Surrogate-model predictions

Within surrogate r²SCAN+rVV10, cubic FeNi3 (110) deposited on orthorhombic dicobalt silicide (100) is found to have a work of separation of 5.29 J/m².
Within surrogate r²SCAN+rVV10, hexagonal Pt2B (0001) deposited on rhombohedral Ba3Nb2O8 (0001) (remark: this method failed a lab check: work of separation) is found to have a work of separation of 0.57 J/m².
Within surrogate r²SCAN+rVV10, Ga(010) on Ta2O5(111) (B-type pentoxide structure) (remark: this method failed a lab check: a work of adhesion's change between two substrates) is found to have a work of separation of 0.87 J/m².
Within surrogate r²SCAN+rVV10, β-TeO3 (01-12) deposited on tetragonal thallium indium ditelluride (110) is found to have a work of separation of 1.51 J/m².
Within surrogate r²SCAN+rVV10, tetragonal Ba2ZnN2 (001) deposited on orthorhombic lead zirconate (001) is found to have a work of separation of 2.91 J/m².
cubic hafnium oxide (111) deposited on cubic aluminum phosphide (110) was studied in surrogate r²SCAN+rVV10, where its work of separation equals 1.33 J/m².
CsCl-type thorium monotelluride (110) deposited on cubic strontium titanate (100) was studied in surrogate r²SCAN+rVV10 (remark: this method failed a lab check: work of separation), where its work of separation equals 1.77 J/m².
Within surrogate r²SCAN+rVV10, cubic Cu3Au (110) deposited on tetragonal molybdenum disilicide (101) is found to have a work of separation of 3.08 J/m².
Within surrogate r²SCAN+rVV10, F-43m AlP(110) on R-3m Ba3P2O8(0001) is found to have a work of separation of 0.39 J/m².
monoclinic niobium diantimonide (001) deposited on tetragonal pentatungsten trisilicide (100) was studied in surrogate r²SCAN+rVV10, where its work of separation equals 2.41 J/m².
Within surrogate r²SCAN+rVV10, AlB2-type yttrium disilicide (10-11) deposited on cubic SrMg (111) is found to have a work of separation of 1.56 J/m².
Within surrogate r²SCAN+rVV10, tin (100) in contact with Ti-terminated titanium aluminum carbide 312 (0001) (remark: this method has passed no lab check, and failed one on pairs that react) is found to have a work of separation of 3.28 J/m².
titanium disilicide (111) (Fddd) deposited on B2 VTc (111) was studied in surrogate r²SCAN+rVV10, where its work of separation equals 5.03 J/m².
orthorhombic dimolybdenum carbide (101) deposited on body-centered tetragonal indium (001) was studied in surrogate r²SCAN+rVV10, where its work of separation equals 2.55 J/m².
Pnma Nb2C(100) on R-3m SmSI(0001) was studied in surrogate r²SCAN+rVV10 (remark: this method failed a lab check: work of separation), where its work of separation equals 1.02 J/m².
cubic vanadium nitride (100) deposited on orthorhombic magnesium orthosilicate (101) was studied in surrogate r²SCAN+rVV10 (remark: this method failed a lab check: work of separation), where its work of separation equals 1.3 J/m².
Within surrogate r²SCAN+rVV10, cubic Laves phase HfMo2 (110) deposited on cubic niobium-germanium (100) is found to have a work of separation of 4.78 J/m².
Within surrogate r²SCAN+rVV10, Pm-3m PdCu3(111) on P213 RhSi(110) is found to have a work of separation of 3.2 J/m².
Fm-3m NbN(100) on I4/mmm In(001) was studied in surrogate r²SCAN+rVV10, where its work of separation equals 1.09 J/m².
cubic lanthanum dihydride (111) deposited on orthorhombic barium iodide (001) was studied in surrogate r²SCAN+rVV10 (remark: this method failed a lab check: work of separation), where its work of separation equals 0.53 J/m².
Within surrogate r²SCAN+rVV10, I4/mmm Y2BiO2(001) on Fd-3m YIr2(110) is found to have a work of separation of 2.86 J/m².
L21 Co2FeSi (111) deposited on trigonal lanthanum oxyselenide (0001) was studied in surrogate r²SCAN+rVV10 (remark: this method failed a lab check: work of separation), where its work of separation equals 2.39 J/m².
Within surrogate r²SCAN+rVV10, α-Al (100) deposited on zinc-blende zinc telluride (100) (remark: this method failed a lab check: work of separation) is found to have a work of separation of 0.68 J/m².
cubic cobalt monosilicide (110) deposited on cubic lithium telluride (110) was studied in surrogate r²SCAN+rVV10 (remark: this method failed a lab check: work of separation), where its work of separation equals 0.92 J/m².
Within surrogate r²SCAN+rVV10, trigonal hafnium ditelluride (0001) deposited on orthorhombic Ba2ZnSb2 (110) (remark: this method failed a lab check: work of separation) is found to have a work of separation of 0.45 J/m².
Within surrogate r²SCAN+rVV10, CsCl-type PrCd (100) deposited on orthorhombic dicesium trisulfide (010) (remark: this method failed a lab check: work of separation) is found to have a work of separation of 1.62 J/m².
Within surrogate r²SCAN+rVV10, silver (001) in contact with potassium magnesium fluoride (110) (remark: this method failed a lab check: a work of adhesion's change between two substrates) is found to have a work of separation of 0.46 J/m².
orthorhombic strontium stannate (010) deposited on tetragonal barium molybdate (001) was studied in surrogate r²SCAN+rVV10, where its work of separation equals 1.34 J/m².
rutile ruthenium dioxide (101) deposited on fluorite-type PtIn2 (111) was studied in surrogate r²SCAN+rVV10, where its work of separation equals 1.23 J/m².
Within surrogate r²SCAN+rVV10, Fm-3m Fe3Al(100) on Im-3m Ta(110) is found to have a work of separation of 4.33 J/m².
nickel (111) in contact with molybdenum disilicide (101) was studied in surrogate r²SCAN+rVV10 (remark: this method has passed no lab check, and failed one on pairs that react), where its work of separation equals 4.47 J/m².
Within surrogate r²SCAN+rVV10, Pnma LaCrO3(001) on Pnnm PtO2(100) is found to have a work of separation of 3.19 J/m².